compound & space group & theory & widest phonon gap [cm-1] \\
\hline
MgSe & Fm-3m & ML-r²SCAN+rVV10 & 8 \\
monoclinic Cs₂Y₂NpS₆ & C2/m & ML-r²SCAN+rVV10 & 16 \\
monoclinic YGaS₃ & P2₁/m & ML-r²SCAN+rVV10 & 10 \\
orthorhombic SrHf₂O₅ & Cmcm & ML-DFT-r2SCAN & 8 \\
cubic ordered In₀.₈₇₅Al₀.₁₂₅P & F-43m & ML-DFT-r2SCAN & 78 \\
PbFe3(MoO4)(SeO4)(OH)6 & R3m & ML-r²SCAN+U & 2279 \\
monoclinic Y₂CdPtO₆ & P2₁/c & ML-r²SCAN+U & 21 \\
cubic Ca₂LaNbO₆ & Fm-3m & ML-DFT-r2SCAN & 88 \\